We used a machine-learned model to estimate what the named method would give for every value below; these are not calculations or measurements. Some random noise has been added.

Note on an oxygen-on-silicon substitution neighboring a phosphorus-on-germanium substitution in zinc-blende SiGe (an ordered alloy): binding energy E$_{b}$ for neutral pair from neutral constituents (positive if bound) with estimated HSE is 1.45 eV.
Modelling a cluster of one Se and one Te substituted next to a vacancy in diamond cubic Si (Fd-3m) with estimated HSE, one finds that the total binding energy (energy released on assembling the neutral cluster from isolated neutral defects) is 5.6 eV.
Note on Mg on Ge's site next to interstitial Ru in diamond-cubic Ge (Fd-3m): binding energy (positive if they attract) (between neutral defects) with estimated HSE is 1.8 eV.
For the vacancy-centred SbSn2V cluster in Ge, the estimated HSE total complex binding energy (summed formation energies of the neutral constituents minus that of the neutral cluster) is 2.2 eV.
The short answer is that the estimated HSE incremental interstitial binding energy for the Ru interstitial added to the dopant-decorated vacancy Mg3V in diamond cubic Si (Fd-3m) (remark: all defects neutral) is 2.5 eV.
Q: What is the estimated HSE interstitial-to-cluster binding energy for the vacancy-centred N2V cluster in diamond cubic elemental silicon with a single Nb interstitial attached (remark: all defects neutral)? A: 2.7 eV.
Estimated HSE predicts the binding energy Eb (neutral defects, isolated defects minus complex) for a defect pair of an O substitutional and a Sb substitutional in Ge to be 0.9 eV.
System: the complex formed when an interstitial Co atom joins the Si4V complex in Ge (remark: all defects neutral); functional: estimated HSE; interstitial trapping energy: 4.2 eV.
The entry for an Al–Zr defect pair (Al_Ge–Zrᵢ) in α-germanium records the estimated HSE Eb for neutral pair from neutral constituents (> 0 is attractive) as 1.24 eV.
Next is an extra C atom between lattice sites bound to a monovacancy with one N substituted in its first shell in diamond-cubic germanium (Fd-3m, no. 227), where estimated HSE puts the trapping energy (energy released when the neutral cluster binds one more neutral interstitial) at 3.7 eV.
